ML-r2SCAN gives BiNi3 (No. 59) an incompressibility of 125 GPa. ML-HSE06 gives AsBaRhSr (No. 38) a predicted band-gap energy of 0.04 eV. ML-r2SCAN with HSE06's shift predicts that amorphous Sb6Ta88Se6 (remark: a learned potential made the glass; this method failed a lab check) has a predicted Tauc gap of 2.74 eV. ML-HSE06 gives F4MgNi (No. 65) an ε_∞ of 2.15. ML-r2SCAN predicts that the (001) facet of strontium magnesium fluoride (SrMgF4) (No. 88) (from the bulk band edges) has an ionisation energy of 9.22 eV. ML-r2SCAN with hybrid band edges gives the interface between a-Tb2O3 and 1L-WS2 (remark: a learned potential made the glass; this method failed a lab check; 4f levels left out) a conduction band discontinuity (Tb2O3 relative to WS2) of 2.91 eV. ML-r2SCAN predicts that the (110) surface of K3AcU2O9 (I4/m) has an ionisation energy of 4.40 eV. ML-r2SCAN predicts that N36OsW17Zn18 (No. 1) has an incompressibility of 251 GPa. ML-r2SCAN+rVV10 gives AuNb2S6 (No. 12) a predicted band-gap energy of 0.00 eV. ML-r2SCAN predicts that amorphous Co78Ti16Ta6 (remark: a learned potential made the glass; the modulus is about 15% above a fully relaxed glass's) has a Young's modulus E of 154 GPa. ML-r2SCAN gives the (001) facet of Ca8Pd2Sn (No. 12) a work function Φ of 2.80 eV. ML-r2SCAN+U gives the (010) surface of MoOF2 (Immm) an ionisation energy of 6.04 eV. ML-r2SCAN+rVV10 with HSE06 band edges predicts that the ScPt3(100)/aluminum nitride (0001)A contact, lattice match 2 (remark: this method failed a lab check) has an E_c − E_F at the interface of 3.31 eV. ML-r2SCAN+rVV10 predicts that amorphous 69.6HfO2·10.5B2O3·19.9SiO2 (remark: a learned potential made the glass) has a Young's modulus E of 111 GPa. ML-r2SCAN+rVV10 predicts that a neutral Al vacancy in AlGa2As3 (Cc) (Al-rich) has an energy of formation of 4.29 eV. ML-r2SCAN predicts that amorphous Si56La36Ti8 oxide (remark: a learned potential made the glass) has a ΔE_f of -3.25 eV/atom. ML-r2SCAN+rVV10 gives LaHfN2I (P21/m) an average electron effective mass of 0.89 m_0. ML-r2SCAN with hybrid band edges gives the interface between a-Sc0.6Zr0.4O1.7 and Si3Ge (remark: a learned potential made the glass; this method failed a lab check) a conduction band discontinuity (Sc0.6Zr0.4O1.7 relative to Si3Ge) of 1.64 eV. ML-r2SCAN predicts that ordered In0.75Al0.25 (No. 166) has a formation energy from the elements of 0.10 eV/atom. ML-r2SCAN with HSE06 band edges predicts that Ti3Ir on a zinc oxide (000-1) substrate (remark: this method failed a lab check) has an E_c − E_F at the interface of -0.01 eV. ML-HSE06 predicts that the (100) surface of GdAuTe2 (P-421m) (from the bulk band edges) has an ionisation energy of 5.45 eV. ML-r2SCAN+rVV10 with HSE06 band edges predicts that Cl_{O} in GeO4Pd (No. 12) (remark: further charges may be stable) has a (+1/0) level relative to the valence band maximum of 2.19 eV. ML-r2SCAN gives Br-doped Pd at 500 K a free energy of solute segregation to grain boundaries of -0.80 eV. an ML model of a dielectric-dependent hybrid+SOC predicts that KNb0.25Sb0.75O3/LaScO3 on LaYO3(001) (remark: this method failed a lab check) has a hole barrier from KNb0.25Sb0.75O3 into LaScO3 of -0.07 eV. ML-r2SCAN+rVV10 predicts that barium phosphide (Ba3P2) (No. 206) (remark: without LO-TO splitting) has an ω_max(Γ) of 225 1/cm. ML-r2SCAN+rVV10 gives CGe14Mn7Ni21Y (No. 166) a shear modulus of 58 GPa. ML-r2SCAN predicts that Vac_{Si}⁰ in In3PtSi2Y3 (No. 189) (Si-rich) has an energy of formation of 0.95 eV. ML-r2SCAN+rVV10 gives Rb2EuI2Cl2 (I4/mmm) a formation energy from the elements of -2.17 eV/atom. ML-r2SCAN gives CaCu2GeO4 (No. 12) a predicted band-gap energy of 1.27 eV. ML-r2SCAN gives the (321) surface of Ba5GaAg2 (I4/mcm) a work function Φ of 2.37 eV. ML-r2SCAN+rVV10 predicts that barium stannate (110) covered by TiAlN2(001) [rock salt (100)] (remark: this method failed a lab check) has an interface separation energy of 2.63 J/m^2. ML-r2SCAN gives Se2Si2Ti5 (No. 64) a Drude plasma energy ħΩ_p of 1.48 eV.